Predictions of a model fitted to DFT for possibly hypothetical materials (not first-principles results):

Task: estimate the ML-DFT (r2SCAN) result for Y6ZnSe5 in C2/m.
Answer: plasma energy ħω_p 3.34 eV